Within ML-r2SCAN with HSE06 band edges, the SiGe (100)–Cr₃Ga interface (remark: this method failed a lab check) is found to have an n-SBH of 0.65 eV. Within ML-r2SCAN with HSE06 band edges, Ni5Ga3 on AlN(000-1) (remark: this method failed a lab check) is found to have an n-SBH of 2.96 eV. Within ML-r2SCAN with HSE06 band edges, the diamond (111)–NbCrN interface (remark: this method failed a lab check) is found to have an n-SBH of 4.23 eV. the silicon (110)–Nb₃Ir interface, with segregated F was studied in ML-r2SCAN with HSE06 band edges (remark: this method failed a lab check), where its n-SBH equals 0.43 eV. the InAlAs₂ (001)–V₃Ir interface was studied in ML-r2SCAN with HSE06 band edges (remark: this method failed a lab check), where its n-SBH equals 0.65 eV. Within ML-r2SCAN with HSE06 band edges, the diamond (110)–iridium interface (remark: this method failed a lab check) is found to have an n-SBH of 4.29 eV. the aluminum phosphide (110)–LaRh₃ interface was studied in ML-r2SCAN with HSE06 band edges (remark: this method failed a lab check), where its n-SBH equals 0.75 eV. Within ML-r2SCAN with HSE06 band edges, the AlGaN₂ (10-10)–TaCr₂ interface (remark: this method failed a lab check) is found to have an n-SBH of 1.57 eV. the germanium (100)–barium monosilicide interface was studied in ML-r2SCAN with HSE06 band edges (remark: this method failed a lab check), where its n-SBH equals 0.47 eV. Within ML-r2SCAN with HSE06 band edges, the c-BN (001)–Ni₃Ge interface (remark: this method failed a lab check) is found to have an n-SBH of 3.47 eV. the InGaAs₂ (001)–iron monostannide interface was studied in ML-r2SCAN with HSE06 band edges (remark: this method failed a lab check), where its n-SBH equals -0.09 eV. Within ML-r2SCAN with HSE06 band edges, the silicon (110)–NbPd₃ interface (remark: this method failed a lab check) is found to have an n-SBH of 0.58 eV.